formula, space group, system, theory, predicted surface gap [eV]
Eu3WO6(BO3), P63, (10-10) surface, ML-r2SCAN meta-GGA, 0.15